compound; space group; case; theory; remark; result
H-terminated diamond(100) covered by ZrRu; -; -; ML-r²SCAN with HSE06 band edges; this method failed a lab check; electron barrier height 3.9 eV
SrHF3; P21/c; -; ML-r²SCAN+U+rVV10; -; effective mass of holes 14 mₑ
PF5; I4/m; (110) surface; ML-r²SCAN+rVV10; -; surface energy σ 0.1 J/m^2
amorphous (SiO2)0.526(ZnO)0.326(Al2O3)0.053(WO3)0.095; -; -; ML-r²SCAN+rVV10; a learned potential made the glass; ρ 3.6 g/cm³
Mg3BaO4; Cmmm; Y on the Ba site; ML-HSE06; further charges may be stable; (0/+1) level relative to the valence band maximum 4.1 eV
LiNiC2; P4/nmm; -; ML-r2SCAN; -; bulk modulus B 104 GPa
KTaN2; I-42d; -; ML-r2SCAN; -; E_f -1.1 eV atom⁻¹
Cu2P2O7; P-1; -; ML-r²SCAN+U+rVV10; -; G 44 GPa